Machine-learning estimates for possibly hypothetical materials:

[ML-r2SCAN+U] Ag2PdCr2O6 (space group C2/m), temperature: 300 K: lattice thermal conductivity (c) = 19.5 W/(m K)
[ML-DFT (r2SCAN)] Nb2O5 (space group Cmcm): Debye temperature = 396 K